Surrogate-model predictions

Fm-3m ScS (100)/P-4m2 AlInAs2 (100) [zincblende (110)]; ML-estimated r2SCAN+rVV10 (remark: this method failed a lab check: work of separation); work of separation: 0.7 J/m²